| Formula | Space group | System | Method | Remark | Result |
|---|---|---|---|---|---|
| Cs2RbCoH6 | P-3m1 | - | ML-DFT-r2SCAN | - | m<sub>h</sub> 48 mₑ |
| a-Ge<sub>0.5</sub>Nb<sub>0.5</sub>O<sub>1.93</sub>N<sub>0.21</sub> in contact with GaN | - | - | ML-r²SCAN with hybrid band edges | a learned potential made the glass; this method failed a lab check | conduction band lineup (Ge<sub>0.5</sub>Nb<sub>0.5</sub>O<sub>1.93</sub>N<sub>0.21</sub> measured from GaN) 0.97 eV |
| InP (111)A contacted by PtGe<sub>2</sub> (010), lattice match 4 | - | - | ML-r²SCAN+rVV10 with HSE06 band edges | this method failed a lab check | E<sub>c</sub> − E<sub>F</sub> at the interface 0.54 eV |
| cubic W | Pm-3n | Zr in dilute solid solution | ML-DFT-r2SCAN | - | solution energy relative to the elemental solute 0.54 eV |
| β-AlGaO3/β-Al0.75Ga1.25O3 on β-Al0.25Ga1.75O3(010) | - | - | an ML model of a dielectric-dependent hybrid + SOC | this method failed a lab check | conduction band lineup (β-Al<sub>0.75</sub>Ga<sub>1.25</sub>O<sub>3</sub> measured from β-AlGaO<sub>3</sub>) -0.32 eV |
| Re(0001) on Ga2O3(100) (β-gallia structure) | - | - | ML-r²SCAN+rVV10 with HSE06 band edges | - | E<sub>c</sub> − E<sub>F</sub> at the interface 0.49 eV |
| tetragonal CdMg<sub>2</sub>Te<sub>3</sub> | P4<sub>2</sub>/mmc | - | ML-DFT-r2SCAN | - | electronic dielectric permittivity ε<sub>el</sub> (r2SCAN meta-GGA) 5.45 |
| monoclinic Ti<sub>5</sub>Co<sub>3</sub>Ge<sub>2</sub>Bi<sub>10</sub>O<sub>30</sub> | C2 | - | ML-r²SCAN and HSE06 | - | ε<sub>inf</sub> 5.73 |
| β-In<sub>2</sub>O<sub>3</sub>/β-(Al<sub>x</sub>Ga<sub>1−x</sub>)<sub>2</sub>O<sub>3</sub> (x = 0.75) heterojunction on a (010) β-Al<sub>0.75</sub>Ga<sub>1.25</sub>O<sub>3</sub> substrate | - | - | an ML model of a dielectric-dependent hybrid + SOC | this method failed a lab check | valence band lineup (β-In<sub>2</sub>O<sub>3</sub> measured from β-Al<sub>1.5</sub>Ga<sub>0.5</sub>O<sub>3</sub>) 0.38 eV |
| tetragonal Ni<sub>9</sub>HgO<sub>10</sub> | P4<sub>2</sub>/mmc | - | ML-r²SCAN+U | - | m<sub>e</sub>* 0.39 mₑ |
| monolayer PtTe2 on NbS2 | - | - | ML-r²SCAN+rVV10 | - | unrelaxed W<sub>sep</sub> 0.40 J/m^2 |
| orthorhombic Ru<sub>4</sub>Tb<sub>3</sub>Si<sub>12</sub> | Cmce | V<sub>Tb</sub>[0] defect, Tb-rich conditions | ML-DFT-r2SCAN | - | ΔE<sub>f</sub> 3.95 eV |
| TmMg (111)/ScN (100) stack | - | - | ML-r²SCAN+rVV10 | this method failed a lab check | work of separation W<sub>sep</sub> 1.83 J/m^2 |
| tetragonal TiCsLaO<sub>4</sub> | P4/nmm | - | ML-DFT-HSE06 | - | ΔH<sub>f</sub> -3.05 eV per atom |
| orthorhombic RbKF<sub>2</sub>(011) slab | Pnma | - | ML-DFT-r2SCAN | - | valence band maximum below the vacuum level 5.64 eV |
| BaWO<sub>4</sub> (101) with a Ce (111) overlayer | - | - | ML-r²SCAN+rVV10 | this method failed a lab check | work of separation W<sub>sep</sub> 0.83 J/m^2 |
| film of ZrCu<sub>5</sub> on InAlAs<sub>2</sub> (001) | - | - | ML-DFT-r2SCAN | - | interfacial energy per unit area (γ<sub>int</sub>) 0.45 J/m^2 |
| orthorhombic BaP<sub>2</sub>F<sub>8</sub> | Ibam | - | ML-r²SCAN+rVV10 | - | m<sub>e</sub>* 1.63 mₑ |
| monoclinic Cr<sub>5</sub>KS<sub>8</sub> | C2/m | - | ML-DFT-HSE06 | - | estimated energy band gap 2.00 eV |
| tetragonal Tc<sub>2</sub>ThSi<sub>2</sub> | I4/mmm | - | ML-DFT-r2SCAN | - | ΔH<sub>f</sub> -0.70 eV per atom |
| In<sub>0.4375</sub>Al<sub>0.5625</sub>As<sub>0.8125</sub>P<sub>0.1875</sub>/In<sub>x</sub>Ga<sub>1−x</sub>As (x = 0.1875) heterojunction on a (001) GaAs substrate | - | - | ML-HSE06 + SOC | this method failed a lab check | conduction band lineup (In<sub>0.1875</sub>Ga<sub>0.8125</sub>As measured from In<sub>0.4375</sub>Al<sub>0.5625</sub>As<sub>0.8125</sub>P<sub>0.1875</sub>) -0.43 eV |
| Sm3SiGeRu2 | P4mm | (102) surface | an ML model of the study of adsorption in HSE06 (starting from r²SCAN's structures) | - | adsorption energy E<sub>ads</sub> of H at the HSE06 level -1.15 eV |
| half-Heusler GaPtTa | - | - | ML-DFT-r2SCAN | - | ε<sub>inf</sub> 18.9 |
| largely disordered Al<sub>3</sub>Cd on top of a-ZrO<sub>2</sub> | - | - | ML-DFT-r2SCAN | a learned potential made the glass | rigid work of separation 2.10 J/m^2 |
| amorphous Mo55Ga28Fe17 oxide | - | - | ML-DFT-r2SCAN | a learned potential made the glass | static relative permittivity 10.8 |
| Ag(001) on Ti-ended Ti5Si3(10−11) (Mn5Si3 structure) | - | - | ML-r²SCAN+rVV10 | this method failed a lab check | work of separation W<sub>sep</sub> 2.49 J/m^2 |
| glassy Hf51N27In22 | - | - | ML-DFT-r2SCAN | a learned potential made the glass | volumetric mass density 11.53 g/cm3 |
| CaHf on amorphous ZrO2 with 7 O/nm² between them | - | - | ML-DFT-r2SCAN | a learned potential made the glass; this method failed a lab check | effective work function (EWF) 3.50 eV |
| Ba4La2HfTi5H6O12 | P-3m1 | - | ML-r²SCAN, quasi-harmonic to first order | - | r²SCAN orientation-averaged coefficient of linear thermal expansion at room temperature 9.8 10⁻⁶/K |
| Te in Ti at 650 K | - | - | ML-DFT-r2SCAN | - | intergranular segregation free energy -0.45 eV |
| tetragonal Au<sub>2</sub>Ta(101) slab | I4/mmm | - | ML-DFT-r2SCAN | - | E<sub>surf</sub> 1.75 J/m^2 |
| a-Si-N (31 at.% N, balance Si, 2.395 g/cc) | - | - | ML-r²SCAN+rVV10 | a learned potential made the glass | elastic modulus 142 GPa |